Estimates for ideal, clean interfaces

Calculations on rock-salt HoAs (100) with a tetragonal MoSi2 (110) overlayer with ML-estimated r2SCAN+rVV10 yield a work of separation of 1.79 J/m².
Calculations on hexagonal CdS (0001)B with a rhombohedral Bi2Te2Se (0001) overlayer with ML-estimated r2SCAN+rVV10 yield a work of separation of 0.39 J/m².
With ML-estimated r2SCAN+rVV10, we obtain for the V2C (111) (ζ-Fe2N structure)/Ir (001) interface (remark: this method has passed no lab check, and failed one on pairs that react) a work of separation of 5.18 J/m².
Calculations on rhombohedral Pt3Te4 (0001) with a L12 Ni3Si (110) overlayer with ML-estimated r2SCAN+rVV10 yield a work of separation of 2.29 J/m².
With ML-estimated r2SCAN+rVV10, we obtain for cubic AgBr (110) with a hexagonal VB2 (10-12) overlayer (remark: this method failed a lab check: work of separation) a work of separation of 1.85 J/m².
Calculations on P-3m1 MgO2H2(0001) on Cmc21 Ge2ON2(110) with ML-estimated r2SCAN+rVV10 yield a work of separation of 0.89 J/m².
Calculations on rock-salt LiF (100) with a rock-salt NiO (100) overlayer with ML-estimated r2SCAN+rVV10 yield a work of separation of 1.64 J/m².
With ML-estimated r2SCAN+rVV10, we obtain for orthorhombic VB (001) with a cubic LaMg2 (111) overlayer a work of separation of 2.83 J/m².
With ML-estimated r2SCAN+rVV10, we obtain for half-Heusler DyNiSb (100) with a cubic Ir3Ge7 (100) overlayer (remark: this method failed a lab check: work of separation) a work of separation of 2.27 J/m².
Calculations on orthorhombic La3TaO7 (110) with a rhombohedral TlErS2 (0001) overlayer with ML-estimated r2SCAN+rVV10 yield a work of separation of 0.57 J/m².
With ML-estimated r2SCAN+rVV10, we obtain for Pm-3m TbHg(100) on Fm-3m Cu(100) a work of separation of 3.01 J/m².
With ML-estimated r2SCAN+rVV10, we obtain for layered antiperovskite Na4OI2 (001) with a cubic ZrN (100) overlayer (remark: this method failed a lab check: work of separation) a work of separation of 0.47 J/m².
Calculations on cubic Ar (111) with a L12 Ni3Si (111) overlayer with ML-estimated r2SCAN+rVV10 (remark: this method failed a lab check: work of separation) yield a work of separation of 0.23 J/m².
Calculations on cubic LaSb (100) with a bcc W (100) overlayer with ML-estimated r2SCAN+rVV10 yield a work of separation of 3.22 J/m².
With ML-estimated r2SCAN+rVV10, we obtain for Cu(001) on NaF(110) (rock salt structure) (remark: this method failed a lab check: a work of adhesion's change between two substrates) a work of separation of 0.57 J/m².
Calculations on C15 YRh2 (100) with a rock-salt TbAs (100) overlayer with ML-estimated r2SCAN+rVV10 yield a work of separation of 2.37 J/m².